formula & symmetry & method & surface energy γ [J m-2] \\
\hline
(001) CaEuIrSi$_{3}$ surface & Fmmm & ML-r2SCAN meta-GGA & 1.2 \\
(110) LiTiPdIn surface & I4$_{1}$md & ML-r2SCAN meta-GGA & 1.3 \\